Machine-learning estimates, not calculations

We ran ML-r2SCAN+rVV10 on a NdGa₂(10-11) [P6/mmm]/AlInN₂(100) [Pmc2₁] [wurtzite (11-20)] junction (remark: this method failed a lab check: work of separation) and found that its work of separation is 2.23 J/m².
When a RbSmO₂(10-14) [R-3m]/Ba₂ZnBi₂(110) [Ibam] junction is calculated with ML-r2SCAN+rVV10, the work of separation is 0.56 J/m².
We ran ML-r2SCAN+rVV10 on Fm-3m TiN(100) on R-3m Bi4Se3(0001) and found that its work of separation is 0.64 J/m².
We ran ML-r2SCAN+rVV10 on Fm-3m HoTe(100) on I-42m Ag2BaGeS4(001) (remark: this method failed a lab check: work of separation) and found that its work of separation is 0.77 J/m².
When a NbN(10-10) [P-6m2]/YSb(100) [Fm-3m] junction is calculated with ML-r2SCAN+rVV10, the work of separation is 1.16 J/m².
When a Cu₂GeSe₃(010) [Cc]/Cu₃VS₄(110) [P-43m] junction is calculated with ML-r2SCAN+rVV10, the work of separation is 0.84 J/m².
We ran ML-r2SCAN+rVV10 on a TmMg(100) [Pm-3m]/AuZn(111) [Pm-3m] junction and found that its work of separation is 3.41 J/m².
When the AgMg(110)–ZnO(10−10) interface is calculated with ML-r2SCAN+rVV10 (remark: this method failed a lab check: a work of adhesion's change between two substrates), the work of separation is 1.43 J/m².
We ran ML-r2SCAN+rVV10 on a MoSe₂(0001) [P6₃/mmc]/K₂PdCl₆(111) [Fm-3m] junction and found that its work of separation is 0.27 J/m².
When an Ir₃Ge₇(100) [Im-3m]/PtGeSe(010) [Pca2₁] junction is calculated with ML-r2SCAN+rVV10 (remark: this method failed a lab check: work of separation), the work of separation is 1.43 J/m².
When an YGe(111) [Cmcm]/SrNbO₃(010) [Pnma] junction is calculated with ML-r2SCAN+rVV10, the work of separation is 1.75 J/m².
When a NbIr₃(110) [Pm-3m]/LaCd(111) [Pm-3m] junction is calculated with ML-r2SCAN+rVV10, the work of separation is 3.95 J/m².
When a Pt₂B(0001) [P6₃/mmc]/Bi₄Ge₃O₁₂(100) [I-43d] junction is calculated with ML-r2SCAN+rVV10 (remark: this method failed a lab check: work of separation), the work of separation is 1.15 J/m².
When a Sn(100) [I4₁/amd]/YB₆(110) [Pm-3m] junction is calculated with ML-r2SCAN+rVV10, the work of separation is 1.39 J/m².
We ran ML-r2SCAN+rVV10 on a LiPd(0001) [P-6m2]/Th(111) [Fm-3m] junction and found that its work of separation is 3.42 J/m².
When a FeCo(110) [Pm-3m]/AuZn(111) [Pm-3m] junction is calculated with ML-r2SCAN+rVV10, the work of separation is 2.99 J/m².
We ran ML-r2SCAN+rVV10 on a CoAsS(010) [Pca2₁]/SnF₄(001) [I4/mmm] junction and found that its work of separation is 0.64 J/m².
When Re(0001) on B-ended TaB2(0001) (aluminium diboride structure) is calculated with ML-r2SCAN+rVV10 (remark: this method has passed no lab check, and failed one on pairs that react), the work of separation is 4.67 J/m².
When a Fe₂B(001) [I4/mcm]/CsCuO(100) [Cmcm] junction is calculated with ML-r2SCAN+rVV10 (remark: this method failed a lab check: work of separation), the work of separation is 1.01 J/m².
We ran ML-r2SCAN+rVV10 on the Co(0001)–α-silicon nitride-type Si₃N₄(10−10) interface (remark: this method failed its lab check) and found that its work of separation is 2.48 J/m².
We ran ML-r2SCAN+rVV10 on a Ti₅Al₂C₃(0001) [R-3m]/PbI₂(0001) [P6₃mc] junction (remark: this method failed a lab check: work of separation) and found that its work of separation is 1.46 J/m².
We ran ML-r2SCAN+rVV10 on a Gd₃GaO₆(110) [Cmc2₁]/NaN₃(01-12) [R-3m] junction and found that its work of separation is 0.95 J/m².
We ran ML-r2SCAN+rVV10 on a Pd₄S(100) [P-42₁c]/SrCl₂(111) [Fm-3m] junction (remark: this method failed a lab check: work of separation) and found that its work of separation is 0.66 J/m².
We ran ML-r2SCAN+rVV10 on a TiO₂(101) [P4₂/mnm]/BeO(0001)B [P6₃mc] junction and found that its work of separation is 1.42 J/m².